| Crystal | Space group | System | Theory | Remark | Transition level above valence band (0/-1) [eV] |
|---|---|---|---|---|---|
| BAs | F-43m, #216 | V_B defect | ML-HSE | further charges may be stable | 0.66 |
| AgCo4InSe8 | P63cm, #185 | V_Co defect | ML-HSE | further charges may be stable | 0.42 |
| Ca2Si5N8 | Pmn21, #31 | N_i defect | ML-HSE | further charges may be stable | 2.29 |
| Ca3In2Si3O12 | Ia-3d | Gd on Ca's site | ML-DD-RSH-CAM | further charges may be stable; 4f levels left out | 7.27 |
| ZnGa2Te4 | I-4 | Li on Zn's site | ML-HSE | further charges may be stable | 0.04 |
| CaGe(BO3)2 | R-3, #148 | Sb_Ge defect | ML-HSE | further charges may be stable | 4.71 |
| Sc2O3 | Ia-3, #206 | Ge_Sc defect | ML-HSE | further charges may be stable | 4.31 |
| K3Tl2RhO6 | C2/m, #12 | C_O defect | ML-r²SCAN with HSE06 band edges | further charges may be stable | 1.56 |
| ordered Ga0.2Al0.8Sb | Imm2, #44 | Ge_Sb defect | ML-r²SCAN+rVV10 with HSE06 band edges | further charges may be stable | 0.03 |
| As2SeS2 | P21/c, #14 | N_Se defect | ML-r²SCAN+rVV10 with HSE06 band edges | further charges may be stable | 0.61 |
| MgBe2Se3 | Cmc21 | Se on Mg's site | ML-r²SCAN+rVV10 with HSE06 band edges | further charges may be stable | 2.22 |
| BaS9 | C2, #5 | K_Ba defect | ML-r²SCAN+rVV10 with HSE06 band edges | further charges may be stable | 0.54 |